# Output of a DFT surrogate for real and hypothetical materials

When cubic Li2GeSiS4 in No. 198 (temperature: 300) is calculated with ML-r²SCAN+D4, the mean lattice thermal conductivity with one isotope of each element at 300 K by the Boltzmann equation in r2SCAN is 1.1 W/(m K).
When Ba3CaO4 in P63/m is calculated with ML-r2SCAN, the mean lattice thermal conductivity with one isotope of each element at 300 K by the Boltzmann equation in r2SCAN is 1.7 W/(m K).
We ran ML-r²SCAN+rVV10 on triclinic Ag4PoTeSe2S2 in No. 1 (at T = 300 K) and found that its isotopically pure lattice thermal conductivity is 0.4 W/(m K).
When triclinic BiMg3Sb in No. 1 (at T = 300 K) is calculated with ML-r2SCAN, the isotopically pure lattice thermal conductivity is 1.5 W/(m K).
We ran ML-r2SCAN on orthorhombic MgCa2P2 in No. 36 (at T = 300 K) and found that its isotopically pure lattice thermal conductivity is 4 W/(m K).
When monoclinic C5H7BClNO2 in No. 7 is calculated with ML-r2SCAN, the mean lattice thermal conductivity with one isotope of each element at 300 K by the Boltzmann equation in r2SCAN is 1.4 W/(m K).
We ran ML-r2SCAN on orthorhombic Nb2Cd3O8 in No. 64 (at T = 300 K) and found that its isotopically pure lattice thermal conductivity is 2.6 W/(m K).
When La3NbO7 in C2221 (at 300 K) is calculated with ML-r2SCAN, the isotopically pure lattice thermal conductivity is 2.1 W/(m K).
When monoclinic CaSrBaSi2O7 in No. 4 (at T = 300 K) is calculated with ML-r2SCAN, the isotopically pure lattice thermal conductivity is 1.3 W/(m K).
We ran ML-r²SCAN+rVV10 on monoclinic Sn3TeS2 in No. 14 (temperature: 300) and found that its mean lattice thermal conductivity with one isotope of each element at 300 K by the Boltzmann equation in r2SCAN is 1.0 W/(m K).
We ran ML-r2SCAN on monoclinic Ga2Mg2SrN4 in No. 8 and found that its mean lattice thermal conductivity with one isotope of each element at 300 K by the Boltzmann equation in r2SCAN is 9 W/(m K).
When orthorhombic YGa2N3 in No. 44 (at T = 300 K) is calculated with ML-r2SCAN, the isotopically pure lattice thermal conductivity is 24 W/(m K).
We ran ML-r²SCAN+rVV10 on orthorhombic HgTlAsS3 in No. 64 (at T = 300 K) and found that its isotopically pure lattice thermal conductivity is 0.5 W/(m K).
We ran ML-r²SCAN+rVV10 on monoclinic Sr4As14P3 in No. 14 (at T = 300 K) and found that its isotopically pure lattice thermal conductivity is 0.8 W/(m K).
When cubic Th5N4H8 in No. 218 is calculated with ML-r2SCAN, the mean lattice thermal conductivity with one isotope of each element at 300 K by the Boltzmann equation in r2SCAN is 11 W/(m K).
We ran ML-r2SCAN on orthorhombic TlAlBa10As10 in No. 64 (at T = 300 K) and found that its isotopically pure lattice thermal conductivity is 0.8 W/(m K).